# Approximate values from a learned model for known or invented materials

ML-r²SCAN+U gives ordered Cs₀.₂₅K₁.₇₅CoO₃ (space group P1) (remark: without LO-TO splitting) a highest Γ-point phonon frequency of 772 1/cm.
ML-RPBE predicts that a (0 0 1)-oriented Pd₅CuAs surface (space group P4/mmm) has a ΔE_C (RPBE) of 2.04 eV.
ML-r²SCAN+rVV10 predicts that a (3 0 1)-oriented Ca₄Sb₂S surface (space group I4̄2d) has an E_surf of 0.81 J m-2.
ML-r²SCAN with HSE06 band edges predicts that SrGe on BAs(001) (remark: this method failed a lab check) has an electron barrier height of 1.26 eV.
ML-r²SCAN+rVV10 predicts that the YAlO₃ (001)/Co (0001) interface (remark: this method failed a lab check) has a separation work of 1.55 J m-2.
ML-r²SCAN predicts that Y₂Mg₃Fe₉ (space group C222) has a formation energy from the elements of 0.10 eV/atom.
ML-r²SCAN gives a (0 4 1)-oriented Ba₄HfTi₂O₁₀ surface (space group Cmcm) a r2SCAN-calculated hydrogen adsorption energy ΔE_H of 0.29 eV.
ML-r²SCAN predicts that TiFe₂C (space group Cmcm) has a K_0 of 193 GPa.